Estimates from a network trained on simulations for real and hypothetical materials (not simulated directly)

Cs2NO3ScTi [P21/m], (1 0 -2) face
functional: ML-RPBE
adsorption energy of atomic nitrogen at the GGA-RPBE level: 1.45 eV

AlB3 [I-42d], (1 0 0) face
functional: an ML model of the study of adsorption in HSE06+D4 (starting from r2SCAN's structures)
O adsorption energy (HSE06+D4): -2.15 eV